Surrogate-model predictions

ML-predicted r2SCAN+rVV10 predicts that AlB2-type YSi2 (11-20) on a rhombohedral Al2O3 (0001) substrate (remark: this method failed a lab check: work of separation) has an ideal work of separation of 1.33 J m⁻².